Estimated by a model fitted to DFT

P63/mcm Nb5N6(0001) on P63/mmc MgMoN2(0001) | ML-predicted r2SCAN+rVV10 (remark: this method failed a lab check: work of separation) | work of separation: 1.43 J/m²
pentatungsten trisilicide (101)/ScRh3(111) interface | ML-predicted r2SCAN+rVV10 | work of separation: 4.84 J/m²
Pm-3n V3Sb(100) on P63/mmc PdTe(10-10) | ML-predicted r2SCAN+rVV10 | work of separation: 2.56 J/m²
Pbca ZnSb(100) on P4/nmm BiOI(001) | ML-predicted r2SCAN+rVV10 | work of separation: 0.18 J/m²
scandium monosilicide (001)/iron(100) interface | ML-predicted r2SCAN+rVV10 | work of separation: 3.58 J/m²
samarium(0001)/palladium monotelluride (10-10) interface | ML-predicted r2SCAN+rVV10 | work of separation: 2.63 J/m²
zirconium(0001)/SrPd5(10-10) interface | ML-predicted r2SCAN+rVV10 | work of separation: 4.83 J/m²
Pnma Sb2Se3(100) on P63/mmc CuScO2(11-20) | ML-predicted r2SCAN+rVV10 | work of separation: 0.39 J/m²